A machine-learned model estimated all of the following values to approximate the stated functional; they are not calculations or measurements. Some random noise has been added.

Entry for Sc at an interstitial site at the buried interface of NiSi-covered SiGe(110) (remark: an idealized interface): ML-predicted r2SCAN dopant segregation energy (positive if the dopant prefers the semiconductor interior to every interface site) = -2.28 eV.
With the ML-predicted r2SCAN functional, the energy of segregation (dopant at the optimal interface site minus dopant in the semiconductor) for one In atom in place of a host Si atom at the interface of Si(111) with an overlayer of Ti3Pt5 (relaxed from COD 1522192) (remark: an idealized interface) works out to -1.6 eV.
We consider a single Li interstitial at the interface between ReSi and Si(111) (remark: an idealized interface), for which the ML-predicted r2SCAN dopant segregation energy (positive if the dopant prefers the semiconductor interior to every interface site) is about -0.4 eV.
We report the ML-predicted r2SCAN segregation energy (energy change on moving the dopant from inside the semiconductor to its most stable interface site) for one B atom in place of a host Si atom sitting between the V3Pd (relaxed from COD 1523039) film and the Si(111) surface (remark: an idealized interface) as -0.19 eV.
